Machine-learning estimates, not calculations

estimated HSE06 predicts that Ag on Hf's site next to a vacancy of Hf in monoclinic HfO2 (P21/c) (remark: shallow levels aren't counted) has a transition level below conduction band (-2/-3) of 3.57 eV.
ML-HSE06 predicts that the nearest-neighbour pair of the O_i defect and Mg on the Hf sublattice in HfZrO4 (Pc) (an ordered alloy) (remark: shallow levels aren't counted) has a +1/0 transition level relative to the CBM (downward) of 4.74 eV.